Machine-learning estimates, not calculations

{"compound": "F-43m CdTe(110) on P63/mmc WSe2(0001)", "method": "ML-predicted r²SCAN+rVV10", "ideal work of separation (W_sep) [J m-2]": 0.21}
{"compound": "P-6m2 WC(10-11) on P63/mmc Ti(10-10)", "method": "ML-predicted r²SCAN+rVV10", "ideal work of separation (W_sep) [J m-2]": 4.88}
{"compound": "P-421m AgYTe2(001) on I-43d Sc4C3(100)", "method": "ML-predicted r²SCAN+rVV10", "ideal work of separation (W_sep) [J m-2]": 1.74}
{"compound": "trigonal BaZnO2 (10-12)/cubic CdSe (100) stack", "method": "ML-predicted r²SCAN+rVV10", "ideal work of separation (W_sep) [J m-2]": 1.62}
{"compound": "L12 NbRh3 (110)/cubic HoTl (100) stack", "method": "ML-predicted r²SCAN+rVV10", "ideal work of separation (W_sep) [J m-2]": 4.58}
{"compound": "fcc Ag (100)/cubic LaTe (100) stack", "method": "ML-predicted r²SCAN+rVV10", "ideal work of separation (W_sep) [J m-2]": 1.19}
{"compound": "Heusler Co2MnGe (100)/trirutile ZnSb2O6 (100) stack", "method": "ML-predicted r²SCAN+rVV10", "remark": "this method failed a lab check: work of separation", "ideal work of separation (W_sep) [J m-2]": 2.87}
{"compound": "orthorhombic RuB2 (110)/hexagonal ScB2 (10-11) stack", "method": "ML-predicted r²SCAN+rVV10", "ideal work of separation (W_sep) [J m-2]": 3.62}
{"compound": "P6/mmm ThNi2(0001) on Pm-3m NdHg(111)", "method": "ML-predicted r²SCAN+rVV10", "ideal work of separation (W_sep) [J m-2]": 3.01}
{"compound": "fcc Rh (110)/β′-TaRu (101) stack", "method": "ML-predicted r²SCAN+rVV10", "ideal work of separation (W_sep) [J m-2]": 5.39}
{"compound": "MAX-phase Ti2GaN (0001)/cubic HfRu (111) stack", "method": "ML-predicted r²SCAN+rVV10", "ideal work of separation (W_sep) [J m-2]": 4.87}
{"compound": "P4/nmm BaZrN2(001) on P4/nmm AgLaOS(102)", "method": "ML-predicted r²SCAN+rVV10", "ideal work of separation (W_sep) [J m-2]": 1.04}
{"compound": "Im-3m Mo(100) on Fm-3m Al(100)", "method": "ML-predicted r²SCAN+rVV10", "ideal work of separation (W_sep) [J m-2]": 4.64}
{"compound": "trigonal SiTe2 (01-11)/bcc Mo (110) stack", "method": "ML-predicted r²SCAN+rVV10", "ideal work of separation (W_sep) [J m-2]": 3.29}
{"compound": "bcc Ta (100)/tetragonal SrMoO4 (001) stack", "method": "ML-predicted r²SCAN+rVV10", "remark": "this method failed a lab check: work of separation", "ideal work of separation (W_sep) [J m-2]": 1.89}
{"compound": "I-4 Zr3Te(100) on P-6m2 TaN(10-10)", "method": "ML-predicted r²SCAN+rVV10", "ideal work of separation (W_sep) [J m-2]": 2.61}
{"compound": "fcc Al (100)/orthorhombic LaAsTe (001) stack", "method": "ML-predicted r²SCAN+rVV10", "remark": "this method failed a lab check: work of separation", "ideal work of separation (W_sep) [J m-2]": 0.89}
{"compound": "Pnnm CuSe2(001) on Fm-3m PbTe(110)", "method": "ML-predicted r²SCAN+rVV10", "remark": "this method failed a lab check: work of separation", "ideal work of separation (W_sep) [J m-2]": 0.5}
{"compound": "Fm-3m ZrN(100) on Fd-3m YPt2(111)", "method": "ML-predicted r²SCAN+rVV10", "ideal work of separation (W_sep) [J m-2]": 2.63}
{"compound": "trigonal PtSe2 (0001)/fcc Ag (111) stack", "method": "ML-predicted r²SCAN+rVV10", "ideal work of separation (W_sep) [J m-2]": 0.98}
{"compound": "Pm-3m SmRh(110) on F-43m BN(100)", "method": "ML-predicted r²SCAN+rVV10", "remark": "this method failed a lab check: work of separation", "ideal work of separation (W_sep) [J m-2]": 2.92}
{"compound": "hexagonal Nb2AlC (0001)/InSe (0001) [P63/mmc] stack", "method": "ML-predicted r²SCAN+rVV10", "remark": "this method failed a lab check: work of separation", "ideal work of separation (W_sep) [J m-2]": 2.25}
{"compound": "WO3 (010)/Pb (001) interface", "method": "ML-predicted r²SCAN+rVV10", "remark": "this method failed a lab check: a work of adhesion's change between two substrates", "separation work [J m-2]": 0.49}
{"compound": "P21/c MoO2(010) on P-3m1 MgO2H2(0001)", "method": "ML-predicted r²SCAN+rVV10", "remark": "this method failed a lab check: work of separation", "ideal work of separation (W_sep) [J m-2]": 0.81}
{"compound": "cubic LuMg (111)/loellingite FeAs2 (001) stack", "method": "ML-predicted r²SCAN+rVV10", "remark": "this method failed a lab check: work of separation", "ideal work of separation (W_sep) [J m-2]": 3.65}
{"compound": "orthorhombic Sr2SnS4 (100)/tetragonal CuAlS2 (110) stack", "method": "ML-predicted r²SCAN+rVV10", "ideal work of separation (W_sep) [J m-2]": 0.8}
{"compound": "tetragonal VNi3 (001)/cubic K2PdCl6 (111) stack", "method": "ML-predicted r²SCAN+rVV10", "remark": "this method failed a lab check: work of separation", "ideal work of separation (W_sep) [J m-2]": 1.94}
{"compound": "rhombohedral Sb2Te3 (0001)/monoclinic In2Ge2O7 (010) stack", "method": "ML-predicted r²SCAN+rVV10", "ideal work of separation (W_sep) [J m-2]": 0.47}
{"compound": "Fm-3m ScB12(110) on R-3 ZnTiO3(10-14)", "method": "ML-predicted r²SCAN+rVV10", "remark": "this method failed a lab check: work of separation", "ideal work of separation (W_sep) [J m-2]": 2.69}
{"compound": "BaF2 (111)/La (001) interface", "method": "ML-predicted r²SCAN+rVV10", "remark": "this method failed a lab check: a work of adhesion's change between two substrates", "separation work [J m-2]": 0.76}
{"compound": "P21/m Nb2Se3(10-1) on Fm-3m KH(110)", "method": "ML-predicted r²SCAN+rVV10", "remark": "this method failed a lab check: work of separation", "ideal work of separation (W_sep) [J m-2]": 0.38}
{"compound": "rock-salt GdSb (100)/orthorhombic V3B4 (110) stack", "method": "ML-predicted r²SCAN+rVV10", "ideal work of separation (W_sep) [J m-2]": 2.4}